## amorphous Al0.64Nb0.23Si0.13O1.795
ML-DFT (r2SCAN) results
remark: a learned potential made the glass
zero-frequency dielectric constant: 10

## NiSb2O4 (P42/mbc)
ML-r²SCAN+U results
average electron effective mass: 1.1 m0

## Sr2NiN2 (I4/mmm), (112) slab
ML-DFT (r2SCAN) results
ionization energy: 3.3 eV

## Ba3O2Cl (P-3m1)
ML-DFT (r2SCAN) results
bulk resistivity at room temperature: 62 μΩ cm

## amorphous GeHfOxNy (Ge:Hf = 62:38, O:N = 89:11)
ML-r²SCAN+rVV10 results
remark: a learned potential made the glass
E_form: -2.3 eV atom⁻¹

## Ga3Ba on top of a-Al2O3
ML-DFT (r2SCAN) results
remark: a learned potential made the glass
unrelaxed work of separation: 1.3 J/m2

## junction between InGaP (In content 25%) and ZnSe, coherently strained to (001)-oriented Si0.6875Ge0.3125
ML-HSE06 + SOC results
remark: this method failed a lab check
VBO (In0.25Ga0.75P − ZnSe): 0.4 eV

## amorphous Mo8Nb36Ni56
ML-DFT (r2SCAN) results
remark: a learned potential made the glass
E_form: 0.0 eV atom⁻¹

## I-42m Cu2HgSiTe4(110) deposited on P6_3/mmc MoSe2(0001)
ML-r²SCAN+rVV10 with HSE06 band edges results
VBO (Cu2HgSiTe4 − MoSe2): 0.6 eV

## junction between In0.125Al0.375Ga0.5N and AlGaN (Al content 56.25%), coherently strained to (0001)-oriented Al0.625Ga0.375N
ML-HSE06 + SOC results
remark: this method failed a lab check
VBO (In0.125Al0.375Ga0.5N − Al0.5625Ga0.4375N): 0.4 eV

## LaBi3O6 (C2/c)
ML-DFT (r2SCAN) results
modulus of rigidity: 21 GPa

## P6_3/mmc Mg(0001) covered by R-3m CdCN2(11-20)
ML-r²SCAN+rVV10 results
remark: this method failed a lab check
work of separation W_sep: 1.2 J/m2

## amorphous Ge34Sb17Se49
ML-r²SCAN with HSE06's shift results
remark: a learned potential made the glass; this method failed a lab check
estimated Tauc band gap: 0.8 eV

## R-3m AgInO2(01-12) covered by P-4m2 Si3Ge(110) [diamond structure (100)]
ML-r²SCAN+rVV10 results
remark: this method failed a lab check
work of separation W_sep: 2.0 J/m2

## MgGa2SiN4 (I-42m), vanadium dopant on a Mg site
ML-hybrid DFT (HSE06) results
remark: further charges may be stable
(0/1+) donor level above the valence band: 3.3 eV

## 4H-SiC/a-Ti0.5Mg0.5O1.09N0.27 interface
ML-r²SCAN with hybrid band edges results
remark: a learned potential made the glass; this method failed a lab check
conduction band offset (Ti0.5Mg0.5O1.09N0.27 minus 4H-SiC): -0.4 eV